Machine-learning estimates, not calculations

surrogate HSE06 run on polar orthorhombic HfO2, N on the O sublattice as a nearest neighbour of a single As atom replacing O finished: binding energy of the complex formed via As_O(-1) + N_O(-1) → As_O–N_O(-2) = -0.1 eV
estimated HSE06 run on rutile SnO2, F_O-Se_O pair finished: neutral binding energy = 0.24 eV